Surrogate-model predictions for real and hypothetical materials (not calculations)

We ran ML-r2SCAN meta-GGA on paired Ga-on-Ru and Ru-on-Ga antisites in SrRuGa2 (Pnma, #62) (charge: 0) and found that its energy to exchange two nearby atoms is 1.4 eV.

We ran ML-r2SCAN+rVV10 on amorphous Al84Si12Hf4 oxynitride with 5% N (remark: a learned potential made the glass) and found that its Young's modulus is 155 GPa.

When a (10-14)-oriented Na9CdCu9SnAs8 surface (R3, #146) is calculated with ML-r2SCAN+rVV10, the surface energy is 0.7 J/m2.

When SnSi2B12 (C2/m, #12) is calculated with ML-r2SCAN meta-GGA, the predicted band gap is 1.3 eV.

We ran ML-r2SCAN+rVV10 on melt-quenched amorphous silicon-carbon (41 at.% Si and 59 at.% C, density 2.116 g/cm³) (remark: a learned potential made the glass) and found that its formation energy is 0.5 eV/atom.

We ran ML-r2SCAN+rVV10 on Cs4RaSb2Cl12 (R-3m, #166) and found that its hole mass is 1.6 m_e.

When a F_{Cl} center in yttrium trichloride (Pnma, #62) is calculated with ML-r2SCAN with HSE06 band edges (remark: further charges may be stable), the transition level above valence band (+1/0) is 1.4 eV.

When CdTe(110) covered by Ni3Sn4(001) is calculated with ML-r2SCAN+rVV10 with HSE06 band edges (remark: this method failed a lab check), the electron barrier is 0.4 eV.

When a (102)-oriented MgIn2Ni9Sn12Sb3 surface (Pmm2, #25) is calculated with ML-r2SCAN meta-GGA, the surface energy is 0.8 J/m2.

When La2Fe2SiGeH2 (P4/nmm, #129) is calculated with ML-r2SCAN meta-GGA, the predicted band gap is 0.0 eV.

We ran ML-HSE06 + spin-orbit coupling on an InAsP (P fraction 0.625)/ZnSTe (Te fraction 0.8125) heterostructure, coherently strained to (001)-oriented InAs (remark: this method failed a lab check) and found that its electron barrier from the first layer into the second is 1.0 eV.

We ran ML-r2SCAN meta-GGA on Be5Co3Ni3F5 (P222, #16) and found that its shear modulus is 41 GPa.

We ran ML-r2SCAN meta-GGA on K4MnGa4Ni3F24 (P2_1, #4) and found that its bulk modulus is 58 GPa.

We ran ML-r2SCAN meta-GGA on In7SbSi8O28 (P1, #1) and found that its formation energy is -2.4 eV/atom.

When In(SH)O (Cmc2_1, #36) is calculated with ML-r2SCAN+rVV10, the electron effective mass is 0.25 m_e.

We ran ML-r2SCAN meta-GGA on amorphous Hf59Mo31Ta10 oxide (remark: a learned potential made the glass) and found that its static dielectric constant is 17.

When melt-quenched amorphous As0.29Te0.29Se0.27Sb0.15 is calculated with ML-r2SCAN meta-GGA (remark: a learned potential made the glass), the static dielectric constant is 24.

We ran ML-HSE06 + spin-orbit coupling on a Hg0.5Zn0.125Mg0.375S0.375Se0.5Te0.125/MgSe heterostructure, coherently strained to (001)-oriented InP (remark: this method failed a lab check) and found that its hole barrier from the first layer into the second is 1.0 eV.

When a (10-1)-oriented In7Mn6Cu2 surface (P2/m, #10) is calculated with ML-r2SCAN meta-GGA, the surface energy is 0.9 J/m2.

When AgPtAsSe2 (P2/c) is calculated with ML-r2SCAN+rVV10, the formation energy is -0.3 eV/atom.

We ran ML-r2SCAN+rVV10 on Yb(110) grown on cubic CuI(110) (remark: this method failed a lab check) and found that its work of separation is 1.7 J/m².

When BaPdPtIn5 (Imm2, #44) is calculated with ML-HSE06 hybrid DFT, the predicted band gap is 0.0 eV.

When a bilayer of SZnTeO6 is calculated with ML-r2SCAN+rVV10 (remark: this method failed a lab check), the work of separation is 0.45 J/m².

We ran ML-HSE06 hybrid DFT on NaLi4Be4AgH6Cl8 (P3m1, #156) and found that its predicted band gap is 5.1 eV.